Output of a DFT surrogate for real and hypothetical materials

crystal	theory	remark	formation energy [eV atom⁻¹]
amorphous 69MgO-14.9Ta2O5-16.1ZrO2 (mol%)	ML-r2SCAN+rVV10	a learned potential made the glass	-3.11